potassium hexafluorochromate(IV) (R-3) by ML-r²SCAN and r²SCAN+rVV10 => static dielectric constant ε0 6.2
RhGdSr3O6 (R-3c) by ML-r²SCAN => static dielectric constant ε0 14
GaHgCsTe3 (C2/c) by ML-r²SCAN and r²SCAN+rVV10 => static dielectric constant ε0 13
KCa8Ga3As5Au (C2) by ML-r²SCAN+rVV10 => static dielectric constant ε0 18
Ti2MnCoO6 (R3) by ML-r²SCAN+U, with HSE06's ε∞ => static dielectric constant ε0 22
CaHo2O4 (Fd-3m) by ML-HSE06 => static dielectric constant ε0 13
Ba2NbVS6 (P63) by ML-r²SCAN and r²SCAN+rVV10 => static dielectric constant ε0 24
HfCO4 (I4_1/a) by ML-r²SCAN => static dielectric constant ε0 16
Mn2SrO3 (Immm) by ML-r²SCAN+U and HSE06 => static dielectric constant ε0 20
AgSrAs (P6_3/mmc) by ML-r²SCAN => static dielectric constant ε0 24
sodium tetrahydridogallate (Pnma) by ML-r²SCAN => static dielectric constant ε0 8
RaZr6O13 (Cmme) by ML-r²SCAN => static dielectric constant ε0 20
Bi2SrSe4 (R-3m) by ML-r²SCAN+rVV10 => static dielectric constant ε0 35
CrK2H2F8 (P2_1/c) by ML-r²SCAN+U and HSE06 => static dielectric constant ε0 5.2
Fe2Li2O3 (C2) by ML-r²SCAN+U and HSE06 => static dielectric constant ε0 13
Na7O2I3 (I4/mmm) by ML-r²SCAN => static dielectric constant ε0 8